The following values are all machine-learning estimates of the named functional's results, rather than calculations or measurements. Some random noise has been added.

With ML-predicted DFT (r2SCAN), the segregation energy (final minus initial energy as the dopant leaves the semiconductor interior for the best interface site) for the N_i defect at the interface of Ge(100) with an overlayer of a-TiO2 (remark: an idealized interface; a learned potential made the glass) is -1.3 eV.
Here the segregation energy (best interface site versus semiconductor bulk, negative values favour pile-up) for the Cl_i defect at the Si(100) face beneath a layer of a-La2O3 (remark: an idealized interface; a learned potential made the glass) is given by ML-predicted DFT (r2SCAN) as -5.15 eV.
Question: For the vacancy-dopant cluster Mg2BeV in diamond cubic Si (#227) (remark: all defects neutral), what is the total vacancy-dopant binding energy in ML-predicted hybrid DFT (HSE06)? Answer: 5.3 eV.
What does ML-predicted hybrid DFT (HSE06) give for the binding energy of the complex for neutral defects (energy cost of separating the pair) of a nearest-neighbor Fe_i–Li_i pair in diamond cubic Si (Fd-3m, no. 227)? 0.7 eV.
According to ML-predicted DFT (r2SCAN), the interfacial work of separation (both surfaces relaxed, impurity retained by the one that binds it more strongly) for the Ir(001)-on-Li2SiO3(100) (lithium metasilicate type) interface carrying 4.7 zirconium atoms per square nanometre (remark: not checked against measurements) equals 1.52 J m-2.
Property: work of adhesion (energy per area to part the interface into relaxed surfaces, leaving the impurity where the energy is lower); system: Na(110)/Sc2O3(110) (bixbyite type) with 10.3 atoms/nm² of silicon between film and substrate (remark: not checked against measurements); ML-predicted DFT (r2SCAN) value: 0.8 J m-2.
